{"compound": "amorphous 32.9La₂O₃–63TeO₂–4.1Al₂O₃ (mol%)", "method": "ML-r²SCAN+rVV10", "remark": "a learned potential made the glass", "density [g/cm³]": 5.65}
{"compound": "amorphous Sb50Si29Ga21 oxide", "method": "ML-r²SCAN+rVV10", "remark": "a learned potential made the glass", "density [g/cm³]": 4.57}
{"compound": "amorphous 48.8La₂O₃–42.5HfO₂–8.7Ta₂O₅ (mol%)", "method": "ML-r²SCAN+rVV10", "remark": "a learned potential made the glass", "density [g/cm³]": 7.28}
{"compound": "amorphous Ge19Sn16Hf46Si19", "method": "ML-r²SCAN+rVV10", "remark": "a learned potential made the glass", "density [g/cm³]": 10.21}
{"compound": "amorphous Si₀.₆₇Zr₀.₂B₀.₁₃O₀.₈₈₈N₀.₆₉₈", "method": "ML-r²SCAN+rVV10", "remark": "a learned potential made the glass", "density [g/cm³]": 3.19}
{"compound": "amorphous P₅₀Al₃₆Si₁₄", "method": "ML-DFT-r2SCAN", "remark": "a learned potential made the glass", "density [g/cm³]": 3.36}
{"compound": "amorphous Fe71Mg29 oxynitride with 67% N", "method": "ML-r²SCAN+rVV10", "remark": "a learned potential made the glass", "density [g/cm³]": 4.64}
{"compound": "W₇₂Mo₁₆La₁₂ glass", "method": "ML-DFT-r2SCAN", "remark": "a learned potential made the glass", "density [g/cm³]": 14.63}
{"compound": "amorphous Al₀.₇₅Ba₀.₂₅O₁.₀₅₂N₀.₂₁₅", "method": "ML-r²SCAN+rVV10", "remark": "a learned potential made the glass", "density [g/cm³]": 3.84}
{"compound": "amorphous Ga₂₄Se₇₃Te₃", "method": "ML-r²SCAN+rVV10", "remark": "a learned potential made the glass", "density [g/cm³]": 4.56}
{"compound": "amorphous Ga₁₈Ge₂₁Te₆₁", "method": "ML-r²SCAN+rVV10", "remark": "a learned potential made the glass", "density [g/cm³]": 5.36}
{"compound": "amorphous Y₀.₉Ba₀.₁O₀.₇₂₅N₀.₄₈₃", "method": "ML-r²SCAN+rVV10", "remark": "a learned potential made the glass", "density [g/cm³]": 5.04}
{"compound": "amorphous 63.5TiO₂–17.6Al₂O₃–18.8SiO₂ (mol%)", "method": "ML-r²SCAN+rVV10", "remark": "a learned potential made the glass", "density [g/cm³]": 3.40}
{"compound": "Mo₄₂Co₄₈Zr₁₀ glass", "method": "ML-DFT-r2SCAN", "remark": "a learned potential made the glass", "density [g/cm³]": 9.23}
{"compound": "amorphous Ge₂Te₉₄S₄", "method": "ML-r²SCAN+rVV10", "remark": "a learned potential made the glass", "density [g/cm³]": 5.64}
{"compound": "amorphous Zr65Lu13La12Fe10 oxide", "method": "ML-r²SCAN+rVV10", "remark": "a learned potential made the glass", "density [g/cm³]": 6.06}
{"compound": "amorphous Sn₂₇Ge₃₈S₃₅", "method": "ML-r²SCAN+rVV10", "remark": "a learned potential made the glass", "density [g/cm³]": 4.70}
{"compound": "amorphous 58.1SiO₂–30.2HfO₂–6.7Ta₂O₅–5Al₂O₃ (mol%)", "method": "ML-r²SCAN+rVV10", "remark": "a learned potential made the glass", "density [g/cm³]": 4.69}
{"compound": "amorphous Sb₇₁K₅Se₂₄", "method": "ML-r²SCAN+rVV10", "remark": "a learned potential made the glass", "density [g/cm³]": 5.76}
{"compound": "amorphous N58Mg42 oxynitride with 29% N", "method": "ML-r²SCAN+rVV10", "remark": "a learned potential made the glass", "density [g/cm³]": 3.23}
{"compound": "amorphous Si51Zr40La9 oxide", "method": "ML-r²SCAN+rVV10", "remark": "a learned potential made the glass", "density [g/cm³]": 3.91}
{"compound": "amorphous Ti65Zr35 oxynitride with 54% N", "method": "ML-r²SCAN+rVV10", "remark": "a learned potential made the glass", "density [g/cm³]": 4.77}
{"compound": "amorphous 51SiO₂–49ZnO (mol%)", "method": "ML-r²SCAN+rVV10", "remark": "a learned potential made the glass", "density [g/cm³]": 3.55}
{"compound": "amorphous 44.7Al₂O₃–17.9K₂O–37.4SiO₂ (mol%)", "method": "ML-r²SCAN+rVV10", "remark": "a learned potential made the glass", "density [g/cm³]": 2.47}
{"compound": "amorphous 61.1CaO–22.2In₂O₃–16.7Ga₂O₃ (mol%)", "method": "ML-r²SCAN+rVV10", "remark": "a learned potential made the glass", "density [g/cm³]": 4.82}
{"compound": "Cu₃₈Ta₅₉Zr₃ glass", "method": "ML-DFT-r2SCAN", "remark": "a learned potential made the glass", "density [g/cm³]": 13.93}
{"compound": "amorphous Si66Al17Ba17 oxynitride with 37% N", "method": "ML-r²SCAN+rVV10", "remark": "a learned potential made the glass", "density [g/cm³]": 3.35}
{"compound": "amorphous 41.5La₂O₃–28Nb₂O₅–30.5TiO₂ (mol%)", "method": "ML-r²SCAN+rVV10", "remark": "a learned potential made the glass", "density [g/cm³]": 5.43}
{"compound": "amorphous 65SiO₂–12.9Al₂O₃–9.8B₂O₃–12.3MgO (mol%)", "method": "ML-r²SCAN+rVV10", "remark": "a learned potential made the glass", "density [g/cm³]": 2.37}
{"compound": "amorphous Si₀.₄₄Y₀.₄Al₀.₁₆O₁.₂₉₄N₀.₂₈₄", "method": "ML-r²SCAN+rVV10", "remark": "a learned potential made the glass", "density [g/cm³]": 3.85}
{"compound": "amorphous 90.7TiO₂–9.3Nb₂O₅ (mol%)", "method": "ML-r²SCAN+rVV10", "remark": "a learned potential made the glass", "density [g/cm³]": 4.08}
{"compound": "amorphous Si92Se8 oxide", "method": "ML-r²SCAN+rVV10", "remark": "a learned potential made the glass", "density [g/cm³]": 2.36}